Q: What does ML-HSE06+D3 give for IrSeI in Pnnm?
A: The predicted band gap is 1.5 eV.

Q: What does ML-hybrid DFT (HSE06) give for Ca3SeTe2 in #44?
A: The predicted band gap is 3.1 eV.

Task: estimate the ML-hybrid DFT (HSE06) result for CuMg4O5 in #1.
Answer: predicted band gap 3.2 eV

Task: estimate the ML-hybrid DFT (HSE06) result for DyMg3P3 in #148 (remark: 4f levels left out).
Answer: predicted band gap 1.7 eV

Q: What does ML-hybrid DFT (HSE06) give for NaInH3NP2O10 in P21/c?
A: The predicted band gap is 5.8 eV.

Q: What does ML-DD-RSH-CAM with spin-orbit coupling give for Cu3In2PS2 in #5?
A: The predicted band gap is 1.1 eV.

Task: estimate the ML-hybrid DFT (HSE06) result for BCsP4Si3 in #11.
Answer: predicted band gap 2.0 eV

Task: estimate the ML-hybrid DFT (HSE06) result for AsBr5Sr4 in #12.
Answer: predicted band gap 2.6 eV

Q: What does ML-GW (G0W0@r2SCAN) give for AlGeRbSe4 in #82?
A: The predicted band gap is 3.9 eV.

Q: What does ML-hybrid DFT (HSE06) give for Hf5Mg4O24Zr5 in #176?
A: The predicted band gap is 5.4 eV.

Q: What does ML-hybrid DFT (HSE06) give for GeSSi in #36?
A: The predicted band gap is 1.1 eV.

Task: estimate the ML-hybrid DFT (HSE06) result for CaO4Tm2 in #227 (remark: 4f levels left out).
Answer: predicted band gap 5.6 eV

Task: estimate the ML-hybrid DFT (HSE06) result for F6PbSn in #12.
Answer: predicted band gap 5.8 eV

Q: What does ML-hybrid DFT (HSE06) give for CsAlF4·2H2O in #15?
A: The predicted band gap is 8.7 eV.

Q: What does ML-hybrid DFT (HSE06) give for As4CuMgSi2 in #121?
A: The predicted band gap is 0.0 eV.

Q: What does ML-hybrid DFT (HSE06) give for BCa4Cl9N2SrTl2 in #160?
A: The predicted band gap is 4.4 eV.

Q: What does ML-hybrid DFT (HSE06) give for Rb3SBr in Cc?
A: The predicted band gap is 2.8 eV.

Q: What does ML-hybrid DFT (HSE06) give for Sr2Au2Al in C2/c?
A: The predicted band gap is 0.0 eV.

Q: What does ML-hybrid DFT (HSE06) give for Br32Cd17 in #148?
A: The predicted band gap is 1.7 eV.

Q: What does ML-hybrid DFT (HSE06) give for CaMgZr2Ti4Pb5O19 in Ima2?
A: The predicted band gap is 3.5 eV.

Task: estimate the ML-hybrid DFT (HSE06) result for AgCl6Li2Sc in #14.
Answer: predicted band gap 4.5 eV

Task: estimate the ML-hybrid DFT (HSE06) result for Ba3Bi4Sn3 in #220.
Answer: predicted band gap 0.1 eV

Task: estimate the ML-hybrid DFT (HSE06) result for Cu3Rh5Ta5Ti2 in #8.
Answer: predicted band gap 0.0 eV

Task: estimate the ML-hybrid DFT (HSE06) result for Cl4GeTe in #38.
Answer: predicted band gap 2.0 eV

Task: estimate the ML-hybrid DFT (HSE06) result for Li2SnIrO6 in Pnn2.
Answer: predicted band gap 1.7 eV

Task: estimate the ML-hybrid DFT (HSE06) result for Ag4S8Zr3 in #198.
Answer: predicted band gap 2.0 eV

Q: What does ML-hybrid DFT (HSE06) give for BeCsFrK2P2 in #166?
A: The predicted band gap is 1.7 eV.

Q: What does ML-hybrid DFT (HSE06) give for CeO10Te4 in #139?
A: The predicted band gap is 2.7 eV.

Task: estimate the ML-hybrid DFT (HSE06) result for potassium bromide in #216.
Answer: predicted band gap 5.4 eV

Q: What does ML-hybrid DFT (HSE06) give for Br6GdLiRb2 in #72?
A: The predicted band gap is 4.9 eV.

Q: What does ML-hybrid DFT (HSE06) give for Na2Si(PO4)2 in P-3?
A: The predicted band gap is 7.4 eV.

Q: What does ML-hybrid DFT (HSE06) give for SrOsO3 in P2/m?
A: The predicted band gap is 0.2 eV.